{"formula": "Ga8PdMg2", "sg": "P4/mmm, #123", "xc": "ML-r2SCAN", "plasma frequency [eV]": 7.38}
{"formula": "Zr5YBaCs11As12", "sg": "P1, #1", "case": "As vacancy (V_As)", "xc": "ML-DD-RSH-CAM", "remark": "further charges may be stable", "transition level above valence band (+1/0) [eV]": 1.69}
{"formula": "(Nb2O5)0.528(Bi2O3)0.358(SnO2)0.113 glass", "xc": "ML-r2SCAN with HSE06's shift", "remark": "a learned potential made the glass; this method failed a lab check", "estimated Tauc gap [eV]": 3.82}
{"formula": "SrCaC2O6", "sg": "Pmc21, #26", "case": "F substituting for O (F_O), in the growth that favours it most", "xc": "ML-r2SCAN with HSE06 band edges", "remark": "further charges may be stable", "formation energy with Fermi level in mid gap [eV]": 2.33}
{"formula": "Au2SrGeSe4", "sg": "C2221, #20", "case": "temperature: 300", "xc": "ML-r2SCAN+rVV10", "mean lattice thermal conductivity with one isotope of each element at 300 K by the Boltzmann equation in r2SCAN [W/(m K)]": 0.75}
{"formula": "AgGaO2 (silver gallium oxide)", "sg": "R-3m, #166", "case": "Ag vacancy hopping, ion charge: 1, path: the easiest", "xc": "ML-r2SCAN on a learned potential's paths", "migration barrier [eV]": 0.51}
{"formula": "Sc2TeS2", "sg": "C2/m, #12", "xc": "ML-r2SCAN", "estimated band gap [eV]": 0.75}
{"formula": "K2SiH6 (potassium hexahydridosilicate)", "sg": "Fm-3m, #225", "xc": "ML-r2SCAN", "electronic permittivity by r2SCAN": 2.83}